Estimated by a model fitted to DFT

{"formula": "In0.5Ga0.5As, with In and Ga in alternate (001) planes (the real alloy is mostly random)", "case": "first-neighbour pair formed by Be on the Ga sublattice and Ca substituting for In", "xc": "ML-predicted HSE06", "remark": "shallow levels aren't counted", "-1/-2 level below the conduction band minimum [eV]": 0.4}